Machine-learning estimates, not calculations

| Crystal | Method | Remark | Ideal work of separation [J m-2] |
|---|---|---|---|
| Li(110) on SrMoO3(110) (cubic perovskite structure) | surrogate r2SCAN+rVV10 | this method has passed no lab check, and failed one on pairs that react | 1.61 |
| hexagonal CaAgAs(0001) deposited on trigonal HfS2(0001) | surrogate r2SCAN+rVV10 | - | 0.71 |
| tetragonal Sr3Ti2O7(001) deposited on orthorhombic AgCuS(110) | surrogate r2SCAN+rVV10 | - | 0.88 |
| hexagonal NbSe2(0001) deposited on tetragonal AgAlSe2(101) | surrogate r2SCAN+rVV10 | this method failed a lab check: work of separation | 0.33 |
| Os(0001) on Zr-terminated ZrB2(0001) (aluminium diboride structure) | surrogate r2SCAN+rVV10 | this method has passed no lab check, and failed one on pairs that react | 5.55 |
| hexagonal Zn(0001) deposited on tetragonal NbTe4(100) | surrogate r2SCAN+rVV10 | - | 0.5 |
| cubic ZrN(100) deposited on cubic RhSi(100) | surrogate r2SCAN+rVV10 | - | 2.65 |
| α-W(110) deposited on hexagonal YGa2(10-11) | surrogate r2SCAN+rVV10 | - | 3.4 |
| P63/mmc Ru(0001) on P6/mmm VB2(10-11) | surrogate r2SCAN+rVV10 | - | 4.15 |
| orthorhombic PtGe2(110) deposited on tetragonal CaHCl(001) | surrogate r2SCAN+rVV10 | this method failed a lab check: work of separation | 0.24 |
| tetragonal TiAl(110) deposited on tetragonal FePt(100) | surrogate r2SCAN+rVV10 | - | 4.83 |
| rhombohedral HgIn(01-12) deposited on tetragonal BaS3(001) | surrogate r2SCAN+rVV10 | this method failed a lab check: work of separation | 0.5 |
| Pm-3m LaZn(100) on P-6m2 MoP(10-10) | surrogate r2SCAN+rVV10 | - | 3.42 |
| hcp Er(0001) deposited on body-centered cubic Nb(111) | surrogate r2SCAN+rVV10 | - | 3.19 |
| Fm-3m Rh(111) on Pnma Pd3B(001) | surrogate r2SCAN+rVV10 | - | 3.75 |
| tetragonal Sn(101) deposited on L21 Co2FeGa(100) | surrogate r2SCAN+rVV10 | - | 2.92 |
| B3 BeTe(110) deposited on cubic Si(100) | surrogate r2SCAN+rVV10 | - | 1.32 |
| face-centered cubic Pd(111) deposited on trigonal CaMg2As2(10-11) | surrogate r2SCAN+rVV10 | this method failed a lab check: work of separation | 1.95 |
| cubic SiC2N4(111) deposited on cubic CdTe(111)B | surrogate r2SCAN+rVV10 | - | 0.87 |
| P63/mmc Zn(10-10) on P42/mnm NiF2(100) | surrogate r2SCAN+rVV10 | this method failed a lab check: work of separation | 0.49 |
| TiAl(101) on Mo-ended Mo3Si(001) (A15 structure) | surrogate r2SCAN+rVV10 | this method has passed no lab check, and failed one on pairs that react | 3.65 |
| hexagonal C(0001) deposited on trigonal SrZn2P2(0001) | surrogate r2SCAN+rVV10 | this method failed a lab check: work of separation | 0.35 |
| cubic YB12(100) deposited on pyroxene-type BiGaO3(001) | surrogate r2SCAN+rVV10 | this method failed a lab check: work of separation | 1.75 |
| tetragonal CuAl2(110) deposited on cubic BaZrO3(110) | surrogate r2SCAN+rVV10 | this method failed a lab check: work of separation | 1.58 |